ML estimates for materials that may not exist

According to ML-DFT (r2SCAN), YMn6Sn6 (P6/mmm) has a largest principal value of ωp of 3.7 eV. At the ML-DFT (r2SCAN) level, Ca2Pt4SBi3 (P-4m2) shows a largest principal value of ωp of 3.8 eV. At the ML-DFT (r2SCAN) level, Hf2Zr7Fe4Cu2Ag (C2/m) shows a largest principal value of ωp of 3.0 eV. At the ML-DFT (r2SCAN) level, Ca2B29 (Imm2) shows a largest principal value of ωp of 2.5 eV. At the ML-DFT (r2SCAN) level, La2AuCo4Sn3 (P-4m2) shows a largest principal value of ωp of 2.4 eV. At the ML-DFT (r2SCAN) level, Ga2Rh5Si (Pbam) shows a largest principal value of ωp of 3.3 eV. According to ML-DFT (r2SCAN), Sc5Ti10GaC2N9 (R3) has a largest principal value of ωp of 2.7 eV. According to ML-DFT (r2SCAN), Ca8PdAg2 (C2/m) has a largest principal value of ωp of 3.2 eV. According to ML-DFT (r2SCAN), Y2Pd5Ir3 (Cmc2_1) has a largest principal value of ωp of 3.3 eV. According to ML-DFT (r2SCAN), Y4MnIn (C2/m) has a largest principal value of ωp of 2.3 eV. At the ML-DFT (r2SCAN) level, Sc4Co3Rh (R-3m) shows a largest principal value of ωp of 3.8 eV. According to ML-DFT (r2SCAN), Ca2ZnRh4Al3 (P-4m2) has a largest principal value of ωp of 4.0 eV. According to ML-DFT (r2SCAN), Ca3Sc5AgPtAu2 (Cmcm) has a largest principal value of ωp of 2.6 eV. At the ML-DFT (r2SCAN) level, Ca2Gd2YAl9Ag (P-6m2) shows a largest principal value of ωp of 3.4 eV. According to ML-DFT (r2SCAN), CaIr2GePb (P4/nmm) has a largest principal value of ωp of 4.0 eV. At the ML-DFT (r2SCAN) level, Zr2Cu (Pnma) shows a largest principal value of ωp of 2.7 eV. According to ML-DFT (r2SCAN), Cr2Sb4S3O3 (R3m) has a largest principal value of ωp of 3.1 eV. At the ML-DFT (r2SCAN) level, Sm2WC2 (P42/mnm) shows a largest principal value of ωp of 2.3 eV. At the ML-DFT (r2SCAN) level, Cr5AuZn4 (P2/m) shows a largest principal value of ωp of 3.7 eV. According to ML-DFT (r2SCAN), BaLaPd4Sn2 (P-6m2) has a largest principal value of ωp of 5.8 eV. At the ML-DFT (r2SCAN) level, YAg9Ru2 (P4/mmm) shows a largest principal value of ωp of 4.0 eV. According to ML-r²SCAN+rVV10, La6Si2Bi3Te (Cmmm) has a largest principal value of ωp of 2.3 eV. At the ML-DFT (r2SCAN) level, ZrAl2Zn3AgRh (P3) shows a largest principal value of ωp of 4.5 eV. At the ML-DFT (r2SCAN) level, La3Ga4Si2 (C2/m) shows a largest principal value of ωp of 3.7 eV.